Estimates, from a fitted model

# ML-estimated melting temperature T_m [K]; ML-estimated bulk modulus [GPa]; ML-estimated Young's modulus [GPa]; ML-estimated thermal conductivity [W/(m K)]
FO2: 142 5.1 13 2.49
Nb0.985S1.6Se0.4: 1495 52 74 6.7
EuI7Zn2: 703 13.6 17 0.68
F6MoZn: 916 24.7 52 2.78
MnSi2: 1498 152 290 10.3
Hg2Pt3Te2: 1035 87 69 11.3
tetragonal Au8In9Pr26 (P4/mbm): 1231 52 55 3.32
Dy2Zn: 1243 53 68 8.8
BrOSb: 663 25.0 37 1.48
Sb2Sn: 711 43.7 58 14.5
IN: 346 10.0 16 2.59
Cs7LaCd2Br14: 898 13.7 16 0.326
Rb5Si3: 843 14.8 17 0.78
S10V4: 1072 40.8 62 3.46
AgCrS6Sb2: 957 37.5 47 0.86
Bi2Cs2In2Te7: 885 15.7 24 0.359
Ag2CuF4: 802 58 39 0.96
LaPS: 1866 77 100 2.20
Co2O: 1550 163 120 18.6
Co3In2Se2: 1150 85 110 2.16
orthorhombic AgCl3K2 (Pnma): 729 22.2 25 0.75
Co8P9Tm26: 1513 81 110 1.62
AuIn3: 538 60 44 35.5
SbB2: 1525 95 170 79
cubic Ni3Pb7 (Im-3m): 738 65 62 19.3
LuMn: 1477 67 90 13.9
monoclinic F2S3 (P2_1/c): 297 9.6 14 1.58
CdMn4Y: 1392 86 120 5.9
ordered As0.8P0.2Al: 1991 77 110 26.0
CuGaP2Se6: 863 33.5 37 2.08
Cu2MnO3: 1356 94 100 4.85
Br2S5Sb4: 720 22.8 32 0.95